Compound & Symmetry & Case & Functional & Remark & Result \\
\hline
Ca1 S4 Sc2 & Pnma, orthorhombic & neutral sulfur vacancy (V$_{S}$), S-rich & ML-r2SCAN & - & defect formation enthalpy ΔH$_{f}$ 4.17 eV \\
Al3 N5 Ti1 Zn1 & P2$_{1}$, monoclinic & - & ML-r2SCAN & - & estimated band gap 3.46 eV \\
amorphous In54Ga40Ta6 oxide & - & - & ML-r²SCAN+rVV10 & a learned potential made the glass & density 6.42 g/cm³ \\
U2V2C3 & C2/m & (11-1) surface & ML-r2SCAN & - & work function 2.99 eV \\